Estimated by a model fitted to DFT

At the estimated HSE06 hybrid DFT level, Cl on O's site next to P on O's site in anatase TiO2 (I41/amd) shows an E_bind for neutral pair from neutral constituents (isolated defects minus complex) of 1.47 eV. At the ML-HSE06 hybrid DFT level, the Fᵢ-Be_{C} complex in carbon (C) (Fd-3m, cubic) shows an E_bind for neutral pair from neutral constituents (isolated defects minus complex) of 3.58 eV. At the surrogate HSE06 hybrid DFT level, In on Ga's site next to interstitial Li in β-Ga2O3 (C2/m) shows an E_bind for In_{Ga}× + Liᵢ• -> (In_{Ga}-Liᵢ)• (isolated defects minus complex) of 0.03 eV. At the ML-HSE06 hybrid DFT level, the Naᵢ-B_{Si} complex in 4H-carborundum shows an E_bind for B_{Si}′ + Naᵢ• -> (B_{Si}-Naᵢ)× (isolated defects minus complex) of 0.93 eV. According to ML-estimated HSE06 hybrid DFT, the Pt_{Si}-Ag_{Si} complex in diamond cubic elemental silicon has an E_bind for Ag_{Si}′ + Pt_{Si}× -> (Ag_{Si}-Pt_{Si})′ (isolated defects minus complex) of 1.72 eV. According to ML-HSE06 hybrid DFT, Ti on Ga's site next to Zn on Ga's site in wurtzite GaN (P63mc) has an E_bind for Ti_{Ga}• + Zn_{Ga}′ -> (Ti_{Ga}-Zn_{Ga})× (isolated defects minus complex) of 0.62 eV. At the ML-HSE06 hybrid DFT level, the W_{Hf}-Mn_{Hf} complex in ferroelectric orthorhombic hafnium dioxide shows an E_bind for Mn_{Hf}′′′ + W_{Hf}′′′′ -> (Mn_{Hf}-W_{Hf})′′′′′′′ (isolated defects minus complex) of -1.11 eV. According to estimated HSE06 hybrid DFT, the V_{O}-Sn_{Si} complex in low quartz (silicon dioxide) has an E_bind for Fermi level at the valence band maximum (isolated defects minus complex) of 1.24 eV.